Estimates for ideal, clean interfaces

Crystal & Theory & Remark & Work of separation [J/m²] \\
\hline
cubic ErSb (100) on tetragonal PtS (101) & surrogate r²SCAN+rVV10 & this method failed a lab check: work of separation & 1.37 \\
Im-3m K(111) on C2/m NbTe2(20-1) & surrogate r²SCAN+rVV10 & - & 0.94 \\
A15 Nb$_{3}$Te (100) on tetragonal TiAl$_{3}$ (001) & surrogate r²SCAN+rVV10 & - & 3.38 \\
CrB-type NiB (010) on cubic CdF$_{2}$ (110) & surrogate r²SCAN+rVV10 & this method failed a lab check: work of separation & 0.9 \\
trigonal IrGe$_{4}$ (0001) on hexagonal Re (0001) & surrogate r²SCAN+rVV10 & - & 3.63 \\
oP$_{10}$-CrB$_{4}$ (101) on rhombohedral SrCN$_{2}$ (01$\bar{1}$2) & surrogate r²SCAN+rVV10 & this method failed a lab check: work of separation & 1.13 \\
orthorhombic Pd$_{3}$B (010) on tetragonal CuBSe$_{2}$ (110) & surrogate r²SCAN+rVV10 & this method failed a lab check: work of separation & 1.43 \\
P63/mmc Ti(0001) on P42/mnm CoGa3(111) & surrogate r²SCAN+rVV10 & - & 3.79 \\
hexagonal Hf$_{5}$Ge$_{3}$ (10$\bar{1}$0) on cubic Rb$_{2}$Se (110) & surrogate r²SCAN+rVV10 & this method failed a lab check: work of separation & 1.03 \\
bcc Cr (100) on antifluorite Ir$_{2}$P (100) & surrogate r²SCAN+rVV10 & - & 5.58 \\
Pnma SrZrO3(001) on Pa-3 PtP2(110) & surrogate r²SCAN+rVV10 & - & 1.43 \\
orthorhombic GeSe (100) on orthorhombic K$_{2}$PtS$_{2}$ (001) & surrogate r²SCAN+rVV10 & - & 0.34 \\
P63/mmc MnAs(10-10) on Pnma IrGe(001) & surrogate r²SCAN+rVV10 & - & 2.62 \\
Pm-3m HoTl(111) on C2/c Ta2O5(110) & surrogate r²SCAN+rVV10 & this method failed a lab check: work of separation & 2.23 \\
I41md NbAs(103) on Pnnm Pd2B(110) & surrogate r²SCAN+rVV10 & - & 1.88 \\
3C-Ag (100) on cubic PrB$_{6}$ (111) & surrogate r²SCAN+rVV10 & - & 1.45 \\
tetragonal CdZnTe$_{2}$ (100) [zincblende (110)] on cubic KBr (100) & surrogate r²SCAN+rVV10 & - & 0.19 \\
tetragonal ZrSiSe (001) on trigonal CaZn$_{2}$As$_{2}$ (10$\bar{1}$1) & surrogate r²SCAN+rVV10 & this method failed a lab check: work of separation & 0.39 \\
B2 HoHg (100) on monoclinic Ni$_{3}$Sn$_{4}$ (001) & surrogate r²SCAN+rVV10 & - & 2.76 \\
P63/mmc CuS(0001) on Cmcm VB(111) & surrogate r²SCAN+rVV10 & - & 2.41 \\
cubic SrS (100) on rhombohedral Ca$_{2}$PI (10$\bar{1}$4) & surrogate r²SCAN+rVV10 & - & 1.03 \\
hexagonal YCu$_{5}$ (11$\bar{2}$1) on rhombohedral Sb (01$\bar{1}$5) & surrogate r²SCAN+rVV10 & - & 2 \\
Fm-3m TiN(100) on F-43m TiNiSn(100) & surrogate r²SCAN+rVV10 & this method failed a lab check: work of separation & 1.97 \\
P63/mmc RhTe(10-10) on I4/mcm CuAl2(211) & surrogate r²SCAN+rVV10 & - & 1.84 \\